Learned estimates of DFT results (not calculations)

ML-hybrid DFT (HSE06) predicts that cubic Ge3N4 (#227) has an electronic contribution to the dielectric constant of 5.96.
ML-DFT (r2SCAN) gives CsBeAsO4 (P-1) an electronic contribution to the dielectric constant of 2.68.